Machine-learning estimates for materials that may not exist

Q: What does ML-r2SCAN meta-GGA give for Na$_{2}$Si$_{2}$O$_{5}$ (I$\bar{4}$c2, #120)?
A: The estimated band-gap energy is 5.0 eV.

Q: What does ML-r2SCAN meta-GGA give for amorphous ZrO$_{2}$ with a Be$_{3}$Sn metal gate (remark: a learned potential made the glass; this method failed a lab check)?
A: The effective work function of the metal on the dielectric is 3.6 eV.